Values estimated by a neural network for real and hypothetical materials (not calculations):

Q: What does ML-r2SCAN give for Mg5ZrTi4O15 in P4/mmm?
A: The ab-plane effective electron mass is 0.87 mₑ.